ML-DFT (r2SCAN) gives Ce$_{3}$LaN$_{6}$ (P$\bar{1}$) a hole effective mass m$_{h}$* of 2.63 mₑ.

ML-r2SCAN+rVV10 with HSE06 band edges gives Fm-3m PbS(111) on R-3m KPrS2(10-14) (remark: 4f levels left out) an E$_{v}$(PbS) - E$_{v}$(KPrS$_{2}$) of 1.57 eV.

ML-DFT (r2SCAN) gives amorphous lead hafnium oxide (Pb$_{0.96}$Hf$_{0.04}$O$_{1.04}$) (remark: a learned potential made the glass) a static dielectric constant of 19.5.

ML-DFT (r2SCAN) predicts that the (100) face of Mg$_{2}$Ir$_{5}$AlB$_{2}$ (P4/mbm) has a vacuum work function of 4.64 eV.

ML-HSE06 + spin-orbit coupling predicts that the Si$_{1-x}$Ge$_{x}$ (x = 0.3125)/Si$_{1-x}$Ge$_{x}$ (x = 0.21875) heterojunction on a (110) GaAs substrate (remark: this method failed a lab check) has an E$_{v}$(Si$_{0.6875}$Ge$_{0.3125}$) - E$_{v}$(Si$_{0.78125}$Ge$_{0.21875}$) of 0.06 eV.

ML-DFT (r2SCAN) gives Y$_{8}$Mg$_{2}$AgAu (C2/m) an unscreened plasma frequency of 1.84 eV.

ML-r2SCAN+rVV10 with HSE06 band edges predicts that tetragonal CsN$_{3}$ (100) on a hexagonal LiO (0001) substrate has an E$_{v}$(CsN$_{3}$) - E$_{v}$(LiO) of -0.92 eV.

ML-DFT (r2SCAN) gives the (110) face of NaLi$_{2}$PaS$_{4}$ (P2/m) an E$_{vac}$ − E$_{VBM}$ of 5.59 eV.